Estimated by a model fitted to DFT

We ran surrogate r²SCAN+rVV10 on HfRu(110)/ZrGe₂(010) and found that its interfacial work of separation is 3.81 J m-2.